# Values estimated by a neural network

Crystal & Space group & Case & Theory & Remark & Result \\
\hline
LaSbO3 & P21/c & - & ML-r²SCAN+U & - & orientation-averaged linear expansion coefficient α(300 K) 8.7 ppm/K \\
Im-3m V(111) on P3121 AlAsO4(0001) & - & - & ML-r²SCAN+rVV10 with HSE06 band edges & this method failed a lab check & n-type barrier height 0.90 eV \\
Sb37Se33Te30 glass & - & - & an ML model of a learned potential & - & density 5.57 g/cm^3 \\
NbTe3 (10-1) surface & P21/m & - & ML-r²SCAN+rVV10 & - & E_vac − E_F 4.68 eV \\
Ge5Ga4 (110) surface & I4/m & - & ML-RPBE & - & NH2 adsorption energy (RPBE) 0.01 eV \\
amorphous Tb0.6P0.4O1.9/Si3Ge & - & - & ML-r²SCAN with hybrid band edges & a learned potential made the glass; this method failed a lab check; 4f levels left out & electron injection barrier 2.97 eV \\
Se25Si23Sb23S18Ga11 glass & - & - & ML-r²SCAN+D3 & a learned potential made the glass & predicted bandgap without tail states 1.51 eV \\
Ti2SnO5 & Cmcm & - & ML-hybrid DFT (HSE06) & - & high-frequency dielectric constant 5.15 \\
Fr3SeTe2 & Immm & - & ML-GW (G0W0@HSE06) & - & predicted energy gap 2.60 eV \\
Au6GaZn6Mg10Ba2 & Cc & - & ML-DFT (r2SCAN) & - & compression modulus 59 GPa \\
Rb2Cu(H2As2O7)2·2H2O (100) surface & P-1 & from the bulk band edges & ML-hybrid DFT (HSE06) & - & valence band maximum below the vacuum level 7.75 eV \\
monolayer Sb2Te3 on Ni(100) & - & - & ML-r²SCAN+rVV10 with HSE06 band edges & this method failed a lab check & n-type barrier height -0.18 eV \\
RbP3O8 & P21/m & T/K = 300 & ML-DFT (r2SCAN) & - & isotopically pure κ_ph 1.25 W/(m K) \\
La7BW8O32 & Fmm2 & - & ML-r²SCAN+U & - & compression modulus 139 GPa \\
CoV3(PO4)6 & P1 & - & ML-hybrid DFT (HSE06) & - & high-frequency dielectric constant 4.04 \\
two-layer NbSe2I2 & - & - & ML-r²SCAN+rVV10 & this method failed a lab check & interlayer separation energy 0.232 J m⁻² \\
Zr6CrSc2Co & P21/c & - & ML-r²SCAN+U & - & G 38.4 GPa \\
tetragonal PbTiO3(100)/hcp Lu(10-10) & - & - & ML-r²SCAN+rVV10 & this method failed a lab check & work of interfacial separation 3.31 J m⁻² \\
InBa2Te3 & C2/m & - & ML-r²SCAN and r²SCAN+rVV10 & - & static relative permittivity 17.4 \\
Cu2ZrBaGeSe6O2 (100) surface & Ccc2 & - & ML-DFT (r2SCAN) & - & surface energy σ 0.31 J m⁻² \\
Pb3Zr6C4 & R3m & - & ML-DFT (r2SCAN) & - & G 71 GPa \\
Ag6Ga7Se11 & I-43m & - & ML-r²SCAN+rVV10 & - & formation energy -0.42 eV per atom \\
C16H22N2O4S & P1 & - & ML-GW (G0W0@r²SCAN) & - & predicted energy gap 6.14 eV \\
CdS(10-10) contacted by CaSi2 & - & - & ML-DFT (r2SCAN) & - & areal energy density of the interface -1.54 J m⁻² \\
Sc4AsTeSe2 (100) surface & P2/m & - & ML-RPBE & - & RPBE-calculated hydrogen adsorption energy ΔE_H* 0.16 eV \\
RbSbGeSe3 & P21/m & - & ML-r²SCAN+rVV10 & - & effective mass (holes) 0.85 m0 \\
BiNaCs2Br6 & R3c & - & ML-hybrid DFT (HSE06) & - & predicted energy gap 3.94 eV \\
CdCaP2O7 & P-1 & - & ML-r²SCAN+U and HSE06 & - & static relative permittivity 9.1 \\
SbVO5 & P212121 & - & ML-DD-r²SCANH with spin-orbit coupling & - & predicted energy gap 5.17 eV \\
La2O3-Al2O3-SiO2 glass (molar ratio 40.5:39.6:19.8) & - & - & ML-hybrid DFT (HSE06) & a learned potential made the glass & predicted band gap (tail states included) 5.29 eV \\
Pd(111)/zinc blende-type SiC(110) interface & - & - & ML-r²SCAN+rVV10 with HSE06 band edges & - & n-type barrier height 0.89 eV \\
MoAgNaO4 & Pnma & - & ML-DFT (r2SCAN) & without LO-TO splitting & highest Γ-point phonon frequency 914 cm-1 \\